Estimates, from a fitted model

The tabulated ML-estimated highest optical phonon frequency of Ba0.12Sr2.88VFeO6.76 is 91 meV.